{"formula": "Ir(001) on BaO(110) (rock salt structure)", "xc": "ML-r2SCAN+rVV10", "remark": "this method failed a lab check", "work of separation [J/m²]": 1.81}
{"formula": "Hf (0001) on a TiN (110) substrate", "xc": "ML-r2SCAN+rVV10", "remark": "this method failed a lab check", "work of separation [J/m²]": 4.15}
{"formula": "CuPd(110) on AlF3(11−20) (rhombohedral trifluoride structure)", "xc": "ML-r2SCAN+rVV10", "remark": "this method failed a lab check", "work of separation [J/m²]": 0.31}
{"formula": "W (110) on a diamond-structured C (001) substrate", "xc": "ML-r2SCAN+rVV10", "remark": "this method failed a lab check", "work of separation [J/m²]": 4.58}
{"formula": "Pb (001) on a LaScO3 (001) substrate", "xc": "ML-r2SCAN+rVV10", "remark": "this method failed a lab check", "work of separation [J/m²]": 0.53}
{"formula": "Nb (110) on an Y2SiO5 (001) substrate", "xc": "ML-r2SCAN+rVV10", "remark": "this method failed a lab check", "work of separation [J/m²]": 1.42}
{"formula": "Cu (111) on a NbSi2 (11−21) substrate", "xc": "ML-r2SCAN+rVV10", "remark": "this method failed a lab check", "work of separation [J/m²]": 3.20}
{"formula": "Na (110) on a W5Si3 (101) substrate", "xc": "ML-r2SCAN+rVV10", "remark": "this method failed a lab check", "work of separation [J/m²]": 1.49}
{"formula": "V (110) on a SnO2 (100) substrate", "xc": "ML-r2SCAN+rVV10", "remark": "this method failed a lab check", "work of separation [J/m²]": 4.67}
{"formula": "Tl (0001) on a Ta-ended Ta2N (0001) substrate", "xc": "ML-r2SCAN+rVV10", "remark": "this method failed a lab check", "work of separation [J/m²]": 2.40}
{"formula": "La(001) on HfSiO4(101) (zircon structure)", "xc": "ML-r2SCAN+rVV10", "remark": "this method failed a lab check", "work of separation [J/m²]": 1.77}
{"formula": "Ni (111) on a Ti-ended Ti2AlC (0001) substrate", "xc": "ML-r2SCAN+rVV10", "remark": "this method failed a lab check", "work of separation [J/m²]": 5.44}
{"formula": "Pb(111) on Sr-ended SrSnO3(010) (orthorhombic perovskite structure)", "xc": "ML-r2SCAN+rVV10", "remark": "this method failed a lab check", "work of separation [J/m²]": 0.52}
{"formula": "Pt(001) on CoSi(110) (FeSi structure)", "xc": "ML-r2SCAN+rVV10", "remark": "this method failed a lab check", "work of separation [J/m²]": 4.27}
{"formula": "Cu3Au (111) on a corundum-structured In2O3 (01−12) substrate", "xc": "ML-r2SCAN+rVV10", "remark": "this method failed a lab check", "work of separation [J/m²]": 1.58}
{"formula": "Li(110) on TiO2(101) (rutile structure)", "xc": "ML-r2SCAN+rVV10", "remark": "this method failed a lab check", "work of separation [J/m²]": 2.05}
{"formula": "Ir (111) on a ZrN (110) substrate", "xc": "ML-r2SCAN+rVV10", "remark": "this method failed a lab check", "work of separation [J/m²]": 4.14}
{"formula": "Ni(001) on MgWO4(010) (wolframite structure)", "xc": "ML-r2SCAN+rVV10", "remark": "this method failed a lab check", "work of separation [J/m²]": 1.04}
{"formula": "Pd (111) on a ZrC (110) substrate", "xc": "ML-r2SCAN+rVV10", "remark": "this method failed a lab check", "work of separation [J/m²]": 4.42}
{"formula": "Pb (001) on a VB (101) substrate", "xc": "ML-r2SCAN+rVV10", "remark": "this method failed a lab check", "work of separation [J/m²]": 1.75}
{"formula": "Sn (100) on a NaF (001) substrate", "xc": "ML-r2SCAN+rVV10", "remark": "this method failed a lab check", "work of separation [J/m²]": 0.25}
{"formula": "Mg (0001) on a LaScO3 (100) substrate", "xc": "ML-r2SCAN+rVV10", "remark": "this method failed a lab check", "work of separation [J/m²]": 1.00}
{"formula": "Cd (0001) on a LaGaO3 (010) substrate", "xc": "ML-r2SCAN+rVV10", "remark": "this method failed a lab check", "work of separation [J/m²]": 1.59}
{"formula": "NiAl (110) on a NaF (001) substrate", "xc": "ML-r2SCAN+rVV10", "remark": "this method failed a lab check", "work of separation [J/m²]": 0.40}